GeSe monolayer/Pt(110) | ML-r2SCAN+rVV10 | unrelaxed separation energy per unit area: 3.64 J m-2